Estimates, from a fitted model

# ML-estimated thermal conductivity [W m⁻¹ K⁻¹]
Tm3YS6: 1.9
AgBSe2: 1.0
Ni₂Sb₂O₇: 9
CsRb4Zn2Cl9: 0.64
Hf2CoNi3O8: 4.1
monoclinic Br₂O₅ (P2₁/c, No. 14): 2.2
SrZn₂Bi₂: 1.9
monoclinic Sr₆InRu₂O₁₂ (C2/m, No. 12): 1.8